These calculated values have been blurred a little, so none is exact

| compound | system | method | remark | +1/-1 level relative to the VBM [eV] |
|---|---|---|---|---|
| polar orthorhombic HfO2 | nearest-neighbor pair of an extra, interstitial H atom and Sr in place of one Hf atom | approximate HSE06 | the host may rearrange around Sr_Hf–H_i(+1) | 0.89 |